Machine-learning estimates for possibly hypothetical materials:

Calculations on Ta2Zn3Si6SnRh4 (P1) with ML-DFT-r2SCAN yield a D_calc of 8.43 g/cc.
Calculations on Ga3Au2Y (C2/m) with ML-DFT-r2SCAN yield a D_calc of 10.0 g/cc.
Calculations on Rh6Pt3Ga8Zn4Al3La6 (I4mm) with ML-DFT-r2SCAN yield a D_calc of 8.49 g/cc.
With ML-DFT-r2SCAN, we obtain for AlCu15Te3Ru3 (Pmma) a D_calc of 8.59 g/cc.